Values estimated by a neural network for possibly hypothetical materials (not simulated directly).

ML-r2SCAN with spin–orbit coupling run on Bi2SeS2 (Immm) finished: conduction spin splitting = 0.0 meV